ML estimates.

* Ba<sub>3</sub>RhZn<sub>3</sub> [No. 12]: ML-r2SCAN+rVV10 predicted bandgap energy 0.00 eV
* V<sub>3</sub>Os/Al<sub>2</sub>O<sub>3</sub> interface: ML-r²SCAN (remark: a learned potential made the glass; this method failed a lab check) effective workfunction Φ<sub>eff</sub> 4.02 eV
* Tb/4H-SiC(0001) Schottky junction: ML-r2SCAN with HSE06 band edges (remark: this method failed a lab check; 4f levels left out) E<sub>c</sub> − E<sub>F</sub> at the interface 1.13 eV
* In0.25Ga0.75N/In0.125Al0.375Ga0.5N on GaN(0001): ML-HSE06+SOC (remark: this method failed a lab check) E<sub>v</sub>(In<sub>0.25</sub>Ga<sub>0.75</sub>N) - E<sub>v</sub>(In<sub>0.125</sub>Al<sub>0.375</sub>Ga<sub>0.5</sub>N) 0.38 eV
* zirconium(IV) nitride [No. 220], substitutional Ta impurity at the Zr site: ML-r2SCAN with HSE06 band edges (remark: further charges may be stable) charge-state transition level (0/-) referenced to the VBM 1.85 eV
* Cu3CoO4 [Cmmm], (111) surface: ML-r2SCAN+U surface energy γ 0.98 J/m^2
* Li(100) on a CuGaS<sub>2</sub>(101) substrate: ML-r2SCAN+rVV10 (remark: this method failed a lab check) interface separation energy 1.77 J/m^2
* MnCoGe<sub>2</sub> [No. 63]: ML-r²SCAN ΔE<sub>f</sub> -0.01 eV/atom